Learned estimates of DFT results:

With ML-r2SCAN+rVV10, we obtain for Mo8Se3SBr8 [P-1] a hole mass of 5.3 m_e.

Calculations on Zr6Ba2BCl17 [I4/m, no. 87] with ML-r2SCAN+rVV10 yield a hole mass of 5.1 m_e.

With ML-r2SCAN, we obtain for Zr4MgN6 [Cmcm, no. 63] a hole mass of 1.23 m_e.

With ML-r2SCAN, we obtain for In3SrBPS6 [C2/c, no. 15] a hole mass of 3.3 m_e.

With ML-r2SCAN, we obtain for Gd2SBr4 [C2/c, no. 15] a hole mass of 2.40 m_e.

With ML-r2SCAN, we obtain for Zn2Gd2O5 [R-3m, no. 166] a hole mass of 1.68 m_e.

Calculations on PbAg2As2O7 [P-1, no. 2] with ML-r2SCAN yield a hole mass of 6.5 m_e.

Calculations on AuHoGe [F-43m, no. 216] with ML-r2SCAN yield a hole mass of 0.323 m_e.